Machine-learning estimates (not calculations).

We ran ML-r²SCAN+rVV10 on C4H6ClO6Tb in I4_1/amd (remark: 4f levels left out) and found that its band gap pressure coefficient is -23 meV/GPa. We ran ML-DFT-r2SCAN on CaZr(SO4)3 in R3c and found that its band gap pressure coefficient is 59 meV/GPa. When Mg10Cd2Se3S9 in P3c1 is calculated with ML-DFT-r2SCAN, the band gap pressure coefficient is 52 meV/GPa. We ran ML-r²SCAN+rVV10 on CoBi4N2H4Cl2 in Cmmm and found that its band gap pressure coefficient is -80 meV/GPa. We ran ML-DFT-r2SCAN on BaSrGeO4 in P2_12_12_1 and found that its band gap pressure coefficient is 74 meV/GPa. When YP2 in Cc is calculated with ML-DFT-r2SCAN, the band gap pressure coefficient is -12 meV/GPa. We ran ML-r²SCAN+rVV10 on CdSe2I in P2_1/c and found that its band gap pressure coefficient is -25 meV/GPa. When Cs3RbLi2V2S8 in P-1 is calculated with ML-r²SCAN+rVV10, the band gap pressure coefficient is -19 meV/GPa.